Mo(110) contact to monolayer BiOCl / ML-r2SCAN+rVV10 / energy per unit area to separate the interface into unrelaxed slabs: 0.89 J/m^2
Ag1 O2 Sc1 in R-3m, (0001) surface plane, from the bulk band edges / ML-DFT-HSE06 / ionisation energy: 4.38 eV
Am1 C1 O5 Rb1 in P1 / ML-DFT-r2SCAN (remark: without LO-TO splitting) / highest phonon wavenumber at q = 0 (without LO–TO splitting): 1566 1/cm
Mo3Au on an a-Al2O3 substrate / ML-DFT-r2SCAN (remark: a learned potential made the glass) / work per unit area to separate the interface without relaxation: 1.35 J/m^2
amorphous Zn0.55Sn0.2In0.16Ga0.09O1.325 / ML-r2SCAN+rVV10 (remark: a learned potential made the glass) / energy of formation ΔEf: -1.69 eV atom⁻¹
Al1 As4 Ga3 in P-43m, aluminum-site cobalt / an ML model of the study of a defect (r2SCAN, against HSE06's band edges) (remark: further charges may be stable) / defect formation energy at mid-gap under the most favorable growth conditions: 1.00 eV
InGaAs (In content 18.75%)/MgS heterostructure (substrate: Hg0.3125Cd0.6875S(001)) / ML-HSE06 + spin-orbit coupling (remark: this method failed a lab check) / conduction band step from In0.1875Ga0.8125As to MgS: 1.02 eV
Hf(10-11) on a ScPdSb(110) substrate / ML-r2SCAN+rVV10 (remark: this method failed a lab check) / work of interfacial separation: 2.80 J/m^2
TiN(001) on SnO2(100) (rutile structure) / ML-r2SCAN+rVV10 (remark: this method failed a lab check) / work of separation (WoS): 1.86 J/m^2
AlGaSb (Al content 62.5%)/Hg0.375Cd0.625Se0.5625Te0.4375 heterostructure (substrate: CdTe(001)) / ML-HSE06 + spin-orbit coupling (remark: this method failed a lab check) / conduction band step from Al0.625Ga0.375Sb to Hg0.375Cd0.625Se0.5625Te0.4375: -0.99 eV
YBiHfO5 in Pbca / ML-DFT-HSE06 / estimated band gap: 4.28 eV
amorphous Zr0.96Pb0.04O1.96 / ML-r2SCAN with HSE06's shift (remark: a learned potential made the glass; this method failed a lab check) / estimated optical gap E_opt from Tauc extrapolation: 4.81 eV